# ML estimates for real and hypothetical materials (not first-principles results)

Task: estimate the ML-r²SCAN+rVV10 with HSE06 band edges result for Ti(0001) on SnO2(100) (rutile structure).
Answer: n-SBH -0.35 eV

Q: What does ML-r²SCAN with HSE06 band edges give for a SrSi/AlN(0001̄) Schottky junction (remark: this method failed a lab check)?
A: The n-SBH is 3.10 eV.

Q: What does ML-DFT-r2SCAN give for BaAu5In3 [Cmcm]?
A: The plasma energy ħω_p is 3.81 eV.

Q: What does ML-r²SCAN+rVV10 give for melt-quenched amorphous Ge₅₄Si₈Se₁₆S₂₂ (remark: a learned potential made the glass)?
A: The density is 4.16 g cm⁻³.

Task: estimate the ML-DFT-r2SCAN result for Al₆In₅ScO₁₈ [No. 8].
Answer: hole mass 4.9 m_e

Q: What does ML-DFT-r2SCAN give for the amorphous Al₂O₃–crystalline CaN interface (remark: a learned potential made the glass)?
A: The work of adhesion W_ad for rigid separation is 2.48 J m-2.

Q: What does ML-r²SCAN+rVV10 give for Pm-3m ScPt3(100) on Pnma CaSnO3(001) (remark: this method failed a lab check)?
A: The separation work is 2.67 J m-2.

Task: estimate the ML-DFT-r2SCAN result for a (011) slab of Cd₃Zn₂Se₂O₃ [No. 71].
Answer: ionization potential (IP) 5.67 eV

Q: What does ML-DFT-r2SCAN give for the Ti_N + N_Ti antisite pair in Ti₃N₂ [No. 62] (charge: 0)?
A: The site-exchange energy for two neighboring atoms is 9.60 eV.

Q: What does ML-DFT-r2SCAN give for the (0001) surface of Mg4Al9Ga4Tc4Pd3 [P3m1]?
A: The surface energy per unit area is 1.08 J m-2.

Q: What does ML-r²SCAN+rVV10 give for Hf4H4O3N2 [P212121]?
A: The K_0 is 179 GPa.

Q: What does ML-r²SCAN with HSE06 band edges give for a substitutional Sn impurity at the In site in In₂Sr₂O₅ [No. 1] (remark: further charges may be stable)?
A: The donor level (0/+1) above E_v is 2.57 eV.

Q: What does ML-r²SCAN+rVV10 with HSE06 band edges give for TiN(001) bonded to Si₃N₄(101̄0) (α-silicon nitride type)?
A: The n-SBH is 3.55 eV.

Task: estimate the ML-DFT-r2SCAN result for Ni₂NaO₄ [No. 10].
Answer: average linear thermal expansion coefficient at 300 K 10.9 ppm/K

Task: estimate the ML-r²SCAN+rVV10 result for the CaMgP₂Se₆ bilayer (remark: this method failed a lab check).
Answer: interfacial work of separation 0.222 J m-2

Q: What does ML-r²SCAN+rVV10 give for melt-quenched amorphous (SiO₂)₀.₇₂₆(P₂O₅)₀.₁₅₉(Al₂O₃)₀.₁₁₅ (remark: a learned potential made the glass)?
A: The energy of formation is -2.83 eV/atom.

Q: What does ML-r²SCAN+rVV10 with HSE06 band edges give for Cu₃Au(111) bonded to Ga₂O₃(010) (β-gallia type)?
A: The n-SBH is 1.43 eV.

Q: What does ML-DFT-r2SCAN give for BaPt2GeGa [P21/m]?
A: The K_0 is 90 GPa.

Q: What does ML-r²SCAN+rVV10 give for melt-quenched amorphous (Al₂O₃)₀.₆₉(B₂O₃)₀.₁₈(Ta₂O₅)₀.₁₃ (remark: a learned potential made the glass)?
A: The density is 3.94 g cm⁻³.

Q: What does ML-DFT-r2SCAN give for amorphous Ta58Y25Al17 oxide (remark: a learned potential made the glass)?
A: The estimated E_g including tail states is 3.85 eV.

Task: estimate the ML-DFT-r2SCAN result for a (031) slab of YFeO₃ [No. 62].
Answer: ionization potential (IP) 5.56 eV

Q: What does ML-r²SCAN+U+rVV10 give for FeGdP₄O₁₄ [No. 4]?
A: The ΔH_f is -2.43 eV/atom.

Task: estimate the ML-r²SCAN with hybrid band edges result for a film of amorphous Mg₀.₈Al₀.₂O₁.₁ on GaN (remark: a learned potential made the glass; this method failed a lab check).
Answer: conduction band step from GaN to Mg₀.₈Al₀.₂O₁.₁ 1.25 eV

Q: What does ML-r²SCAN with HSE06 band edges give for a substitutional Ti impurity at the Ga site in AlGaP₂ [No. 115] (defect formation energy minimized over growth conditions) (remark: further charges may be stable)?
A: The defect formation enthalpy with the Fermi energy at midgap is 1.90 eV.

Task: estimate the ML-DFT-HSE06 result for a substitutional Pt impurity at the C site in WSi₁₅C₁₆ [No. 8] (remark: further charges may be stable).
Answer: donor level (0/+1) above E_v 0.80 eV

Q: What does ML-DFT-r2SCAN give for amorphous SiO2/HfO2 with an oxide layer of 75% In and 25% Ga (remark: a learned potential made the glass; this method failed a lab check; the HfO2 is largely crystalline)?
A: The V_t shift is -0.109 V.

Q: What does ML-r²SCAN+rVV10 give for Ca₅Sr₃Se₈ [No. 166]?
A: The hole mass is 0.76 m_e.

Task: estimate the ML-r²SCAN with hybrid band edges result for a film of amorphous Pr₀.₉Hf₀.₁O₁.₅₅ on 4H-SiC (remark: a learned potential made the glass; this method failed a lab check; 4f levels left out).
Answer: conduction band step from 4H-SiC to Pr₀.₉Hf₀.₁O₁.₅₅ -0.08 eV

Q: What does ML-r²SCAN+U+rVV10 give for Co₂AlMnRbCl₁₂ [No. 1]?
A: The effective mass of electrons is 20.0 m_e.

Q: What does ML-DFT-r2SCAN give for a Nb₃Ga₂/BeTe(001) Schottky junction?
A: The interfacial energy σ is 1.17 J m-2.

Task: estimate the ML-r²SCAN+rVV10 result for La₆Sb₅P [No. 12].
Answer: K_0 59 GPa

Task: estimate the ML-r²SCAN+rVV10 with HSE06 band edges result for a hexagonal Be(0001)/cubic MgAl₂O₄(100) Schottky contact (remark: this method failed a lab check).
Answer: n-SBH 2.53 eV